Estimates for ideal, clean interfaces

Compound	Theory	Remark	Work of separation [J/m²]
silver indium selenide (110) on top of zinc telluride (110)	ML-r²SCAN+rVV10	-	0.88
sodium (100) on top of Ta4N5 (001)	ML-r²SCAN+rVV10	-	0.91
cadmium (0001) coating on hafnium germanate (112)	ML-r²SCAN+rVV10	this method failed a lab check: a work of adhesion's change between two substrates	0.92
vanadium (110) on top of PZT 50/50 (100) [perovskite (110)]	ML-r²SCAN+rVV10	this method failed a lab check: work of separation	3.25
PtSb (10-10) on top of cobalt sulfarsenide (120)	ML-r²SCAN+rVV10	this method failed a lab check: work of separation	0.93
trimolybdenum silicide (110) on top of PtAl (110)	ML-r²SCAN+rVV10	-	4.8
MgAl2Se4 (0001) on top of silver copper sulfide (100)	ML-r²SCAN+rVV10	-	0.25
discandium carbide (01-11) on top of LaPb3 (111)	ML-r²SCAN+rVV10	-	1.86
Fd-3m LaNi2(111) on Pm-3m HoTl(111)	ML-r²SCAN+rVV10	-	2.6
tantalum (110) coating on zirconium carbide (001)	ML-r²SCAN+rVV10	this method has passed no lab check, and failed one on pairs that react	3.53
Ti4O5 (001) on top of boron arsenide (110)	ML-r²SCAN+rVV10	this method failed a lab check: work of separation	1.77
P63/mmc RhTe(10-11) on P63/mmc Sr(0001)	ML-r²SCAN+rVV10	-	2.15
Hf(0001) on NbSi2(0001) (C40 structure)	ML-r²SCAN+rVV10	this method has passed no lab check, and failed one on pairs that react	4.29
P-3m1 TiSe2(0001) on Pm-3m TaIr3(111)	ML-r²SCAN+rVV10	-	1.59